Surrogate-model predictions

Calculations on Pm-3m Fe4N(111) on Fd-3m LaRh2(111) with ML-r2SCAN+rVV10 yield a work of separation of 3 J/m². With ML-r2SCAN+rVV10, we obtain for β-Co(100) on top of CuInS2(101) (remark: this method failed a lab check: work of separation) a work of separation of 2.26 J/m². With ML-r2SCAN+rVV10, we obtain for Pm-3n Mo3Si(100) on Ibam Ba2ZnSb2(010) (remark: this method failed a lab check: work of separation) a work of separation of 1.78 J/m². With ML-r2SCAN+rVV10, we obtain for Pm-3m NbRh3(111) on Pa-3 SrN2O6(111) (remark: this method failed a lab check: work of separation) a work of separation of 0.82 J/m². Calculations on Cu2GeTe3(121) on top of cubic CdSe(110) with ML-r2SCAN+rVV10 (remark: this method failed a lab check: work of separation) yield a work of separation of 0.45 J/m². Calculations on Ni3Se2(01-12) on top of CaMg2Bi2(0001) with ML-r2SCAN+rVV10 (remark: this method failed a lab check: work of separation) yield a work of separation of 0.54 J/m². With ML-r2SCAN+rVV10, we obtain for a film of Rh(001) on PbWO4(101) (scheelite structure) (remark: this method failed a lab check: a work of adhesion's change between two substrates) a work of separation of 1.05 J/m². With ML-r2SCAN+rVV10, we obtain for Ca4P2O(001) on top of MgTa2O6(100) a work of separation of 1.27 J/m². Calculations on Pd5B2(100) on top of monoclinic MoO2(010) with ML-r2SCAN+rVV10 yield a work of separation of 1.41 J/m². With ML-r2SCAN+rVV10, we obtain for Cu3Al(100) on top of BeTe(110) (remark: this method failed a lab check: work of separation) a work of separation of 0.86 J/m². With ML-r2SCAN+rVV10, we obtain for Pnma SrNbO3(010) on Pm-3m TaIr3(110) a work of separation of 3.29 J/m². With ML-r2SCAN+rVV10, we obtain for NdHg(100) on top of CuGaSe2(101) (remark: this method failed a lab check: work of separation) a work of separation of 2.28 J/m².